ML-r2SCAN gives the (001) surface of YV2Co10 (Immm) a work function of 3.89 eV. ML-r²SCAN, quasi-harmonic to first order gives orthorhombic Co₂₄Ni₅ (Immm) a mean linear thermal expansion at 300 K by r2SCAN of 11.2 10⁻⁶/K.